cubic potassium thioantimonite (K<sub>3</sub>SbS<sub>3</sub>) in #198
functional: ML-r2SCAN+rVV10
hole mass: 13 m_e

orthorhombic PtSnSe in #29, Cl atom occupying a Se lattice site, in the growth regime where the defect forms most readily
functional: ML-r2SCAN with HSE06 band edges
remark: further charges may be stable
formation energy with Fermi level in mid gap: 0.4 eV

rhombohedral Ta<sub>2</sub>CuAl<sub>3</sub> in #166, neutral vacancy on the Cu sublattice, copper-rich environment
functional: ML-r²SCAN
formation energy: 2.0 eV

monoclinic BeTa<sub>2</sub>O<sub>6</sub> in #12, (0 0 1) surface plane, from the bulk band edges
functional: ML-r²SCAN
ionization energy: 7.3 eV

cubic Cs<sub>3</sub>(TeO<sub>3</sub>)I in #216
functional: ML-r²SCAN
predicted band gap: 4.1 eV

monoclinic VReO<sub>4</sub> in #12, (3 1 -2) surface plane
functional: ML-r²SCAN
work function: 5.1 eV

orthorhombic ThCr<sub>2</sub>B<sub>6</sub> in #71, (0 0 1) surface plane
functional: ML-r²SCAN
work function: 3.1 eV

TiCrNi6 in P-6m2
functional: ML-r²SCAN
plasma frequency: 2.4 eV

orthorhombic CoNiAs in #62, (1 1 2) surface plane
functional: an ML model of the study of adsorption in HSE06 (starting from r2SCAN+rVV10's structures)
adsorption energy of CO by HSE06: -2.0 eV

Ba3Sb2P4 in P21
functional: ML-r²SCAN
bulk modulus: 34 GPa

cubic Sc<sub>4</sub>Ru<sub>7</sub>P<sub>6</sub> in #229, (1 1 0) surface plane
functional: ML-r²SCAN
surface energy: 2.0 J/m2

amorphous Si71Al29 oxynitride with 6% N
functional: an ML model of a learned potential
density: 2.4 g/cm³